amorphous Bi63In26Sn11 oxide was studied in ML-r2SCAN+rVV10 (remark: a learned potential made the glass), where its modulus of elasticity equals 57 GPa.
Nd3ScBi5 (space group I-4, #82) was studied in ML-r2SCAN+rVV10 (remark: 4f levels left out), where its estimated band gap Eg equals 0.00 eV.